## Cd6Ga2Hg4Se13 [I-4]
ML-r2SCAN+rVV10 and r2SCAN results
square of the largest thickness-shear coupling factor k: 2.4 %